Estimates for ideal, clean interfaces

Sr3P2O8(0001) [R-3m] deposited on BaMg2Bi2(0001) [P-3m1] | ML-estimated r2SCAN+rVV10 | work of separation: 0.7 J m-2
PtS(101) [P42/mmc] deposited on Pr2O2S(0001) [P-3m1] | ML-estimated r2SCAN+rVV10 | work of separation: 0.9 J m-2